Machine-learning estimates, not calculations

At the ML-HSE06 level, a Be$_\text{Mo}$-C$_\text{S}$ pair in 2H-molybdenum disulfide (remark: shallow levels aren't counted) shows an E(−/2−) - E$_{VBM}$ of 0.91 eV.
According to ML-estimated HSE06, Sn migration by the interstitial mechanism in Al2O3 (space group C2/m) (θ-phase, charge +2) has a migration barrier of 1.23 eV.